Predictions of a model fitted to DFT for known or invented materials:

Task: estimate the ML-r²SCAN result for Ca2Mg3 [Fdd2].
Answer: plasma energy ħω_p 4.0 eV

Task: estimate the ML-r²SCAN result for Fe and Al on each other's sites in FeAl5 [I4/mcm] (charge: 0).
Answer: energy required to interchange two atoms on nearby lattice sites 1.0 eV

Q: What does ML-r2SCAN+rVV10 with HSE06 band edges give for Cu3Au(111) on rutile-type GeO2(101)?
A: The Schottky barrier to the conduction band is 0.6 eV.

Q: What does ML-r²SCAN give for crystalline TaC on top of a-Al2O3 (remark: a learned potential made the glass)?
A: The unrelaxed interfacial separation energy per unit area is 1.4 J/m2.

Q: What does ML-r2SCAN+rVV10 with HSE06 band edges give for CuAu(101) on LaOBr(001) (matlockite structure)?
A: The Schottky barrier to the conduction band is 1.8 eV.

Q: What does ML-r2SCAN+rVV10 give for non-crystalline Si0.48Al0.29Y0.23OxNy (N/(N+O) = 0.5) (remark: a learned potential made the glass)?
A: The ΔE_form is -2.3 eV atom⁻¹.

Q: What does ML-HSE06 give for a Co_Pb center in octalithium plumbate (Li8PbO6) [R-3] (remark: further charges may be stable)?
A: The (−1/0) thermodynamic transition level above the valence band edge is 1.6 eV.

Q: What does ML-r²SCAN give for a (010) slab of LiGa2 [Cmmm]?
A: The vacuum work function is 3.8 eV.

Q: What does ML-r2SCAN+rVV10 with HSE06 band edges give for monolayer SnS2 on Al(100) (remark: this method failed a lab check)?
A: The Schottky barrier to the conduction band is 0.7 eV.

Task: estimate the ML-r²SCAN result for the (100) surface of Al24Ir5 [I-43m].
Answer: E_ads(F) from r2SCAN -2.3 eV

Task: estimate the ML-r²SCAN result for amorphous Hf39Fe25Si21Zr15 oxide (remark: a learned potential made the glass).
Answer: ε_s 15

Q: What does ML-r2SCAN+rVV10 give for C10H13NO3 [P-1]?
A: The hole eff. mass is 9 m₀.